Estimates, from a fitted model

For each compound: ML-estimated volume per atom [Å³]; ML-estimated thermal conductivity [W/(cm K)]; ML-estimated shear modulus [GPa]
AgCuI3O9 15.0 0.0097 17.6
PtSmS 20 0.079 46.0
LuV2BiO8 13.5 0.0221 43.0
ordered CuTe0.5S1.5 19.8 0.0180 22.5
NbNa7As4 25 0.0147 14.4
HgCdBa2O4 19.3 0.0186 22.8
V2HfRb2S5O20 14.3 0.0215 22.5
Rb2NbAg0.95Cu0.05Se4 32 0.0067 7.5
Zr2Er2O7 13.0 0.0189 93
Cu2VTe3 24 0.0253 18.9
AgAl2RbSe4 28 0.0069 12.5
RbGd(MoO4)2 16.1 0.0242 21.8
Sr4Ge3H2O11 13.9 0.0206 36.4
BaBe2Sb2 24 0.0388 33.2
Na2V4S11 19.7 0.0185 16.3
As2MgO8Sr2 14.0 0.0195 38.5
RbPrSe4 (P4/nbm, no. 125) 30 0.0096 17.8
Ag3TeI0.1Br0.9O4 16.5 0.0071 13.6
VMn1.17Al0.83 13.6 0.172 78
B3ErO9Sr3 12.8 0.0166 44.0
La3InB0.04S5.96 24 0.0112 30.3
Fe2Ta4LiH4O10 10.1 0.0262 68
DySbPd 23 0.0237 46.1
Sc5Ni6Cu3O16F 10.3 0.0443 68